Approximate values: calculated results with some random noise added.

Note that the approximate HSE06 binding energy of the complex (> 0 is attractive) for neutral pair from neutral constituents for S on C's site next to interstitial O in 4H-SiC (P63mc) is about 2.3 eV.
This section concerns the Sc-Y pair (Sc_Hf–Y_Hf) in HfZrO₄ (Pc, no. 7, ordered arrangement of the alloy atoms) (remark: the host may rearrange around Sc_Hf–Y_Hf(+2); the host may rearrange around Sc_Hf(+1); the host may rearrange around Y_Hf(+1)), whose binding energy of the complex (> 0 is attractive) for (Sc_Hf–Y_Hf)•• from Sc_Hf• + Y_Hf• in approximate PBE0 is about 0.71 eV.
The approximate r2SCAN with HSE06 band edges functional places the Schottky barrier height for holes for a NiB/ZnO (101̄0) stack (remark: this method failed its lab check) at 2.2 eV.
For the ideal work of separation (W_sep) for Pt₂Si (101) on Mo (110), the approximate r2SCAN+rVV10 value is 3.6 J/m^2.
Evaluating the E(d = 4.22 Å) − E(nearest pair) for q = 0 (lowest found) for Ge on Y's site next to N on O's site in cubic Y2O3 (Ia-3) with approximate r²SCAN gives 0.76 eV.
